* Ag16B15NO32 [P1]: ML-DFT-r2SCAN predicted band gap 1.02 eV
* single-layer Bi2Te3 contacted by NiTe2: ML-r2SCAN+rVV10 with HSE06 band edges (remark: this method failed a lab check) electron barrier -0.44 eV
* LuSi/ZnTe (001) stack: ML-r2SCAN with HSE06 band edges (remark: this method failed a lab check) electron barrier 0.96 eV
* melt-quenched amorphous Ge-Si-Te-Sb (31 at.% Si, 21 at.% Te and 11 at.% Sb, balance Ge): ML-r2SCAN+D3 (remark: a learned potential made the glass) formation energy 0.02 eV/atom
* MgBa2Si2O7 [P-421m], Li substituting for Mg: ML-DFT-HSE06 (remark: further charges may be stable) transition level above valence band (0/-1) 0.99 eV
* melt-quenched amorphous tin zinc tungsten magnesium oxide (Sn0.59Zn0.27W0.09Mg0.05O1.77): ML-r2SCAN with HSE06's shift (remark: a learned potential made the glass; this method failed a lab check) predicted Tauc gap 2.88 eV
* C24H42As2S2Pd [P-1]: ML-r2SCAN+rVV10 electron effective mass 6.8 m_e
* WSi2 (001)/CeO2 (110) Schottky contact: ML-r2SCAN+rVV10 with HSE06 band edges (remark: this method failed a lab check) electron barrier 0.72 eV
* K/6H-SiC (0001) stack: ML-DFT-r2SCAN interface energy 2.22 J/m²
* melt-quenched amorphous indium tin silicon zinc oxide (In0.4Sn0.32Si0.2Zn0.08O1.72): ML-r2SCAN+rVV10 (remark: a learned potential made the glass) density 5.82 g/cm³
* Pt3Co2Mn [Cmmm]: ML-DFT-r2SCAN plasma frequency 5.13 eV
* TiSi2 (001) (Fddd)/KZnF3 (110) Schottky contact: ML-r2SCAN+rVV10 with HSE06 band edges (remark: this method failed a lab check) electron barrier 1.68 eV